Estimates, from a fitted model

# ML-estimated fundamental band gap [eV]; ML-estimated average volume per atom [Å³]
KLiZnO2 is 4.12, 12.92
Sr0.2Ca0.8ReH9 is 3.87, 9.29
KSe2Tb is 3.02, 29.0
AsNaS4Zn is 2.64, 23.4
BrO3SmTi is 3.26, 16.20
KO10Te4Y (space group #133) is 3.74, 17.22
CsTi1.66W0.34O6 is 3.11, 15.01
P2SbSe6Tl is 1.70, 26.7
Ba0.8Sr0.2BiClO2 is 3.57, 21.4
LuNaTe2 (space group #166) is 2.32, 30.5
Ge0.08Pb0.92Se is 0.23, 28.4
potassium scandium tungstate is 4.29, 15.44
Mg3Sb0.53Bi1.47 is 0.14, 27.3
O6SmSr2Ta is 4.44, 14.50
MnGeO2 is 2.55, 13.93
Cl4CuFe is 1.77, 22.6
Sr0.99Lu0.01Ga12O19 is 4.84, 10.43
Zn4GeS6Co0.0045Cu0.0005 is 3.12, 20.4
Nd1.7HfSb0.3S5 is 1.67, 21.6
K3Ta3(AlO6)2 is 4.46, 13.48
LaCl2.55Br0.45 (space group P63/m) is 6.53, 27.4
C0.04La0.96N is 1.50, 18.17
BaMn0.98Ge0.02S3 is 1.08, 23.3
Nb2O11Y4 is 3.98, 12.88
SrCo4In2Ge4 (space group I-42m) is 0.27, 17.13
BInNd2S4 is 1.86, 22.0
CdCu2H4Pt3Se8 is 1.00, 18.71
Sn0.86In0.14S is 1.21, 24.6
Ga5O8Tl is 3.77, 12.47
BiO8PSe2 is 3.85, 13.90
As0.27Si0.73Sn is 0.64, 26.8
Ti0.99Mg0.01O2 is 3.19, 10.70